Properties predicted by machine learning (not calculations):

[ML-r²SCAN] YNi2Si3 (P1, No. 1): bulk elastic modulus = 142 GPa
[ML-r²SCAN+rVV10 with HSE06 band edges] Zn(0001) in contact with NaCl(001) (rock salt structure): electron Schottky barrier = 3.1 eV
[ML-r²SCAN] SiO2/HfO2 (amorphous, oxide dipole layer with Ge/Pb = 75/25) (remark: a learned potential made the glass; this method failed a lab check; the HfO2 is largely crystalline): Vt shift = -0.41 V
[ML-r²SCAN] C6H12CuN2O4 (P2_1/c, No. 14), (10-1) surface: ionization potential (IP) = 5.1 eV